compound & method & remark & work of separation (WoS) [J m⁻²] \\
\hline
Ta(110) in contact with PbWO$_{4}$(101) & ML-r²SCAN+rVV10 & this method failed a lab check & 1.48 \\